Compound, Space group, Case, Theory, Remark, Result
PtLaBO₅, P3₁, "Be_B, in the growth regime where the defect forms most readily", ML-r²SCAN with HSE06 band edges, further charges may be stable, formation energy with Fermi level in mid gap -0.31 eV
HgCu₂SiTe₃Se, Cm, "Te_Se, in the growth regime where the defect forms most readily", ML-r²SCAN+rVV10 with HSE06 band edges, further charges may be stable, formation energy with Fermi level in mid gap -0.04 eV
BeS (beryllium monosulfide), F4̄3m, "Li_Be, in the growth regime where the defect forms most readily", ML-r²SCAN with HSE06 band edges, further charges may be stable, formation energy with Fermi level in mid gap 0.26 eV
BaNdCuTe3, Cmcm, "interstitial Te, in the growth that favours it most", ML-r²SCAN+rVV10 with HSE06 band edges, further charges may be stable, formation energy with Fermi level in mid gap 1.86 eV
Sn₂MgCa₂BaO₈, P3̄, "V_Mg, in the growth regime where the defect forms most readily", ML-r²SCAN with HSE06 band edges, further charges may be stable, formation energy with Fermi level in mid gap 2.76 eV
In₂CdSe₂S₂, P1, "F_S, in the growth regime where the defect forms most readily", ML-r²SCAN+rVV10 with HSE06 band edges, further charges may be stable, formation energy with Fermi level in mid gap 0.78 eV
SiC (carborundum), P6₃mc, "Bi_Si, in the growth regime where the defect forms most readily", ML-r²SCAN with HSE06 band edges, further charges may be stable, formation energy with Fermi level in mid gap 5.20 eV
ZnTiNb2O8, P2, "Ti vacancy, in the growth that favours it most", ML-r²SCAN with HSE06 band edges, further charges may be stable, formation energy with Fermi level in mid gap 4.35 eV
CuAlCl4, P-42c, "S on Cl's site, in the growth that favours it most", ML-r²SCAN with HSE06 band edges, further charges may be stable, formation energy with Fermi level in mid gap 0.97 eV
MoN₂ (molybdenum dinitride), P6̄m2, O_N, "an ML model of the study of a defect (r²SCAN, against HSE06's band edges)", further charges may be stable, "defect's formation energy in mid-gap, under the growth that favours it 2.31 eV"
Mn₂Na₂O₃, P4₃2₁2, "Na_Mn, in the growth regime where the defect forms most readily", ML-r²SCAN with HSE06 band edges, further charges may be stable, formation energy with Fermi level in mid gap 0.24 eV
ZnK₂Rb₂Sb₂, R3̄m, "Rbᵢ, in the growth regime where the defect forms most readily", ML-r²SCAN with HSE06 band edges, further charges may be stable, formation energy with Fermi level in mid gap 0.09 eV
Cd₃TeSe₂, Cc, "Se_Te, in the growth regime where the defect forms most readily", ML-r²SCAN+rVV10 with HSE06 band edges, further charges may be stable, formation energy with Fermi level in mid gap -0.04 eV
orthorhombic silver selenogallate, -, "In_Ga, in the growth regime where the defect forms most readily", ML-r²SCAN with HSE06 band edges, further charges may be stable, formation energy with Fermi level in mid gap 0.08 eV
InCuSi₂P₄, I4̄, "P_In, in the growth regime where the defect forms most readily", ML-r²SCAN+rVV10 with HSE06 band edges, further charges may be stable, formation energy with Fermi level in mid gap 1.65 eV
In₂Al₂Se₃S, C2, "V_In, in the growth regime where the defect forms most readily", ML-r²SCAN with HSE06 band edges, further charges may be stable, formation energy with Fermi level in mid gap 0.37 eV
U₃Rb₄KCs₂Fr₂S₁₂, P4bm, Hᵢ, "an ML model of the study of a defect (r²SCAN+rVV10, against HSE06's band edges)", further charges may be stable, "defect's formation energy in mid-gap, under the growth that favours it 0.90 eV"
MgLu₂GeO₆, P1̄, "V_Lu, in the growth regime where the defect forms most readily", ML-r²SCAN with HSE06 band edges, further charges may be stable, formation energy with Fermi level in mid gap 2.44 eV
YGdN₂, Pmc2₁, "V_Gd, in the growth regime where the defect forms most readily", ML-r²SCAN with HSE06 band edges, further charges may be stable, formation energy with Fermi level in mid gap 5.41 eV
Sr₃Si₂S₇, P2₁/c, Liᵢ, "an ML model of the study of a defect (r²SCAN, against HSE06's band edges)", further charges may be stable, "defect's formation energy in mid-gap, under the growth that favours it 0.57 eV"
Ca3ZrSi2O9, P21/c, "Sc on Zr's site, in the growth that favours it most", ML-r²SCAN with HSE06 band edges, further charges may be stable, formation energy with Fermi level in mid gap -0.38 eV
mullite-type Al₄Bi₂O₉, -, Sn_Bi, "an ML model of the study of a defect (r²SCAN, against HSE06's band edges, with one trapped carrier's self-interaction removed)", further charges may be stable, "defect's formation energy in mid-gap, under the growth that favours it 1.50 eV"
GaAlSb2, R3m, "interstitial H, in the growth that favours it most", ML-r²SCAN+rVV10 with HSE06 band edges, further charges may be stable, formation energy with Fermi level in mid gap 1.81 eV
Ge₃TeSe₂, P3m1, "Hᵢ, in the growth regime where the defect forms most readily", ML-r²SCAN+rVV10 with HSE06 band edges, further charges may be stable, formation energy with Fermi level in mid gap 1.59 eV
Ba₃Sb₂O, Pbam, "Cl_O, in the growth regime where the defect forms most readily", ML-r²SCAN+rVV10 with HSE06 band edges, further charges may be stable, formation energy with Fermi level in mid gap 0.55 eV
YBS3O12, C2/c, "Cl on O's site, in the growth that favours it most", ML-r²SCAN with HSE06 band edges, further charges may be stable, formation energy with Fermi level in mid gap 2.27 eV
ZnCa₅O₆, C2/m, "Li_Ca, in the growth regime where the defect forms most readily", ML-r²SCAN with HSE06 band edges, further charges may be stable, formation energy with Fermi level in mid gap -0.52 eV
GeP (germanium monophosphide), C2/m, "C_P, in the growth regime where the defect forms most readily", ML-r²SCAN+rVV10 with HSE06 band edges, further charges may be stable, formation energy with Fermi level in mid gap 2.20 eV
VK₂GeSe₃S, P1̄, "S_K, in the growth regime where the defect forms most readily", ML-r²SCAN with HSE06 band edges, further charges may be stable, formation energy with Fermi level in mid gap 1.46 eV
Ti₃Ca₂O₈, C2/m, "Ca_Ti, in the growth regime where the defect forms most readily", ML-r²SCAN with HSE06 band edges, further charges may be stable, formation energy with Fermi level in mid gap 2.32 eV
Au₄Tl₄Se₃S₃, P3̄, Pb_Tl, "an ML model of the study of a defect (r²SCAN, against HSE06's band edges)", further charges may be stable, "defect's formation energy in mid-gap, under the growth that favours it 0.46 eV"
Cu₃Ag₃P₂S₈, P1, Mgᵢ, "an ML model of the study of a defect (r²SCAN, against HSE06's band edges)", further charges may be stable, "defect's formation energy in mid-gap, under the growth that favours it 3.26 eV"